Surrogate-model predictions (not first-principles results).

* ZrAsO4F [C2/c]: ML-HSE estimated E_g 6.20 eV
* Bi2Al2Te2AsS5 [P4/nnc]: ML-r2SCAN+rVV10 effective mass of electrons 0.50 mₑ
* CoAm2O4 [P-1]: ML-r2SCAN+U K_0 135 GPa
* platinum dioxide [P42/mnm], one platinum and one oxygen atom with their lattice sites swapped, charge: 0: ML-r²SCAN swap energy ΔE_swap for two nearby atoms 7.93 eV
* MgSrTe2 [I-42d]: ML-HSE estimated E_g 2.88 eV
* Zn4BeTe5 [I41/amd], Zn vacancy (Va_Zn) diffusion, ion charge: 2, path: the easiest: ML-HSE06 on a learned potential's paths migration barrier 1.04 eV
* Ir4Rh2Co3 [C2/m]: ML-GGA-PBEsol ρ(300 K) 27.5 μΩ cm
* Zn3La [Pm-3m]: ML-r²SCAN G-modulus 23.4 GPa
* In0.5625Al0.4375P/GaAs0.875P0.125 on GaAs(001): ML-HSE06 + SOC (remark: this method failed a lab check) valence band lineup (In0.5625Al0.4375P measured from GaAs0.875P0.125) -0.65 eV
* Tm5Te4(10-110) surface [R-3m]: ML-r²SCAN H adsorption energy (r2SCAN) -0.90 eV
* largely disordered AlCu/a-ZrO2: ML-r²SCAN (remark: a learned potential made the glass; this method failed a lab check) effective metal work function 3.67 eV
* CdZnTe2(110)/ZrRu2 interface: ML-r2SCAN with HSE06 band edges (remark: this method failed a lab check) Schottky barrier height for electrons 0.38 eV
* Au [P63/mmc], dilute O solute on Au's site: ML-r2SCAN+rVV10 ΔH_sol (elemental solute reference) 1.13 eV
* BiAgSF2 [Cmcm]: ML-r²SCAN (remark: without LO-TO splitting) highest-frequency Γ mode without LO–TO splitting 385 cm⁻¹
* amorphous Mo50Y50 oxide: ML-r²SCAN (remark: a learned potential made the glass) zero-frequency dielectric constant 16.5
* DyNbSe4 [I41/a], Nb on Dy's site: ML-r2SCAN with HSE06 band edges (remark: further charges may be stable; 4f levels left out) (+/0) thermodynamic transition level above the valence band edge 0.49 eV
* junction between β-AlxIn1−xGaO3 (x = 0.5) and β-Al0.5In0.25Ga1.25O3 (substrate: β-Al0.5Ga1.5O3(010)): an ML model of a dielectric-dependent hybrid + SOC (remark: this method failed a lab check) valence band lineup (β-Al0.5In0.5GaO3 measured from β-Al0.5In0.25Ga1.25O3) 0.13 eV
* Mg2LiBr8 [C2/m]: ML-r2SCAN+U+rVV10 estimated E_g 0.81 eV
* a-Hf-Mg-Si-Al-O-N (cation ratio Hf:Mg:Si:Al = 54:17:16:13, N/(N+O) = 0.25): ML-r2SCAN+rVV10 (remark: a learned potential made the glass) Young modulus 147 GPa
* NbMgSc3P5 [P63mc]: ML-HSE estimated E_g 0.00 eV
* AlN(000-1)/ScSi interface: ML-r2SCAN with HSE06 band edges (remark: this method failed a lab check) Schottky barrier height for electrons 2.54 eV
* Al3O5 [P-1], Va_Al×, Al-rich growth conditions: ML-r²SCAN energy of formation 11.82 eV
* Ga4PtAg3Cd2 [P-4m2]: ML-r²SCAN estimated E_g 0.00 eV
* Si(110)/MgAu interface: ML-r²SCAN interfacial energy σ 0.94 J/m^2